{"formula": "NaSrBi", "sg": "P-62m", "xc": "ML-HSE06", "optical dielectric constant": 10}